Output of a DFT surrogate (not calculations):

Compound; Space group; Case; Method; Remark; Result
Ga2SiS; I-42d; N on S's site, in the growth that favours it most; ML-r2SCAN with HSE06 band edges; further charges may be stable; formation energy with Fermi level in mid gap 1.91 eV
La2O2(SO4); C2/c, no. 15; -; ML-r2SCAN; -; shear modulus 43.4 GPa
crystalline Ni3Ir on a-Al2O3, interfacial oxygen 2 nm⁻²; -; -; ML-r2SCAN; "a learned potential made the glass; this method failed a lab check"; effective work function 5.34 eV
BeSi2As2; I-4m2, no. 119; (112)-oriented surface, from the bulk band edges; ML-r2SCAN; -; ionization energy 5.21 eV